Neural-network predictions for materials that may not exist (not simulated directly):

Task: estimate the ML-r²SCAN, quasi-harmonic to first order result for cubic Sr6Mg23P (strontium magnesium phosphide) (Fm-3m).
Answer: average linear CTE at 300 K (r2SCAN) 18.9 ppm/°C

Q: What does ML-r²SCAN, quasi-harmonic to first order give for monoclinic F4 Fr2 O2 Os1 (C2/m)?
A: The average linear CTE at 300 K (r2SCAN) is 28.3 ppm/°C.